Estimated by a model fitted to DFT

According to surrogate DFT-HSE06, a complex of rhenium replacing carbon and vanadium replacing silicon in 4H-SiC has a binding energy (neutral defects, positive means attraction) of 2.14 eV.

At the ML-predicted DFT-HSE06 level, a complex of tin replacing aluminum and an interstitial sodium atom in α-Al2O3 shows a binding energy ((Sn(Al)-Na(i))^{2-} formed from Sn(Al)^{-} + Na(i)^{-}, positive means attraction) of 1.19 eV.